amorphous Mo75B25 oxide by ML-DFT-r2SCAN (remark: a learned potential made the glass) => static dielectric constant 10.8
melt-quenched amorphous La<sub>0.74</sub>Hf<sub>0.26</sub>O<sub>1.63</sub> by ML-DFT-r2SCAN (remark: a learned potential made the glass) => static dielectric constant 24.7
amorphous Zn46Y42La12 oxide by ML-DFT-r2SCAN (remark: a learned potential made the glass) => static dielectric constant 17.6
amorphous La74W16Ga5Mg5 oxide by ML-DFT-r2SCAN (remark: a learned potential made the glass) => static dielectric constant 22.9
amorphous Ge67Hf20Cu7Bi6 oxide by ML-DFT-r2SCAN (remark: a learned potential made the glass) => static dielectric constant 9.5
melt-quenched amorphous Si<sub>0.64</sub>N<sub>0.21</sub>H<sub>0.08</sub>O<sub>0.07</sub> (2.096 g/cm3) by ML-DFT-r2SCAN (remark: a learned potential made the glass) => static dielectric constant 10.9
melt-quenched amorphous S<sub>0.79</sub>Y<sub>0.15</sub>Ba<sub>0.06</sub> by ML-DFT-r2SCAN (remark: a learned potential made the glass) => static dielectric constant 11.1
melt-quenched amorphous Nb<sub>0.67</sub>Si<sub>0.33</sub>O<sub>2.33</sub> by ML-DFT-r2SCAN (remark: a learned potential made the glass) => static dielectric constant 13.3
melt-quenched amorphous silicon zirconium germanium oxynitride (Si<sub>0.7</sub>Zr<sub>0.2</sub>Ge<sub>0.1</sub>O<sub>1.217</sub>N<sub>0.522</sub>) by ML-DFT-r2SCAN (remark: a learned potential made the glass) => static dielectric constant 8.0
melt-quenched amorphous Se<sub>0.39</sub>La<sub>0.32</sub>In<sub>0.16</sub>P<sub>0.13</sub> by ML-DFT-r2SCAN (remark: a learned potential made the glass) => static dielectric constant 25.3
melt-quenched amorphous Sb<sub>0.55</sub>As<sub>0.45</sub> by ML-DFT-r2SCAN (remark: a learned potential made the glass) => static dielectric constant 34.2
melt-quenched amorphous Se<sub>0.49</sub>Ge<sub>0.26</sub>Sb<sub>0.25</sub> by ML-DFT-r2SCAN (remark: a learned potential made the glass) => static dielectric constant 22.7